Calculated results with some random noise added

monoclinic HfO2, complex of interstitial Cu and substitutional Mg on the Hf site at nearest-neighbour separation
functional: approximate HSE06
binding energy (positive if they attract) (Mg_Hf(-2) + Cu_i(+1) → Mg_Hf–Cu_i(-1)): 1.14 eV

InGaZnO4 (P2/m), Ga monovacancy directly beside the W-on-In substitution, an ordered alloy
functional: approximate HSE06
remark: W_In–v_Ga can rearrange into a lower defect; W_In(+3) may not be converged; v_Ga(-2) can rearrange into a lower defect; v_Ga can rearrange into a lower defect
energy lowering upon pairing, W_In(+3) + v_Ga(-2) → W_In–v_Ga(+1): 2.15 eV

2H-MoS2 (P63/mmc), F_S-Se_S complex
functional: approximate HSE06
stabilization energy of the pair in F_S(+1) + Se_S(0) → F_S–Se_S(+1): 0.36 eV

hexagonal La2O3 (P-3m1), complex of zirconium in place of one lanthanum atom and a vacancy on the lanthanum site
functional: approximate HSE06
remark: the host may rearrange around Zr_La–v_La(-4); Zr_La–v_La(-4) may not be converged
-3/-4 ionization level above the VBM: 5.31 eV

α-GaN, S substituting for N paired with Zn replacing a Ga atom
functional: approximate HSE06
charge-conserving binding energy for S_N(+1) + Zn_Ga(-1) → S_N–Zn_Ga(0): 0.83 eV

diamond cubic Si (Fd-3m), nearest-neighbor pair of tin at a silicon site and antimony on the silicon site
functional: approximate HSE06
Fermi-level-dependent binding energy at the valence band's top: 0.29 eV

wurtzite BeO, F_O-F_O pair
functional: approximate HSE06
0/-2 ionization level above the VBM: 7.48 eV

rock-salt MgO, Na occupying one Mg site adjacent to Ga on the Mg sublattice
functional: approximate HSE06
(0/-2) level measured from the valence band maximum: 6.15 eV

SiC (P63mc), H migration by the interstitial mechanism, 4H, charge -1
functional: approximate HSE06
migration energy (within the (0 0 1) plane): 2.29 eV

zinc-blende GaP (F-43m), substitutional magnesium on the gallium sublattice paired with oxygen replacing a phosphorus atom
functional: approximate HSE06
thermodynamic charge transition level (0/-1) from the valence band: 1.31 eV

α-quartz SiO2, complex of a C_Si substitution and a F interstitial
functional: approximate HSE06
remark: C_Si–F_i(0) can rearrange into a lower defect; C_Si–F_i can rearrange into a lower defect
transition level above valence band (0/-2): 5.45 eV

m-ZrO2, nearest-neighbor pair of a fluorine atom at an interstitial site and substitutional lanthanum on the zirconium sublattice
functional: approximate HSE06
remark: the host may rearrange around La_Zr–F_i(0); the host may rearrange around F_i(0); F_i can rearrange into a lower defect
charge-conserving binding energy for La_Zr(0) + F_i(0) → La_Zr–F_i(0): 2.34 eV

Ga2O3 (C2/m), interstitial Ta diffusion, β-phase, charge +5
functional: approximate r2SCAN
remark: In r2SCAN a form with the displaced host atom further from the guest, or the host further rearranged, lies up to 0.3 eV below the lowest compact form; The r2SCAN search in 240 sites also met a path whose top is at only about 1.6 eV
migration barrier (along [0 1 0]): 1.55 eV

bixbyite In2O3, H atom at an interstitial site beside Si substituting for In
functional: approximate HSE06
E_B (neutral): 0.08 eV

Hf0.5Zr0.5O2 in hafnia's polar orthorhombic form, with Hf and Zr in alternate (001) planes, C_O-Ti_Hf complex
functional: approximate HSE06
remark: some electrons of C_O–Ti_Hf(-3) may be the host's own
reaction energy gain for C_O(-2) + Ti_Hf(-1) → C_O–Ti_Hf(-3): -0.03 eV

rutile SnO2 (P42/mnm), N replacing an O atom paired with Ta in place of one Sn atom
functional: approximate HSE06
binding energy of the neutral pair: 1.17 eV